| Formula | Space group | Theory | Result |
|---|---|---|---|
| Au3Sc13 | Amm2, orthorhombic | ML-DFT-r2SCAN | plasma frequency ωp 1.50 eV |
| C13H9N4S3 | P-1 | ML-DFT-HSE06 | ε_inf 3.80 |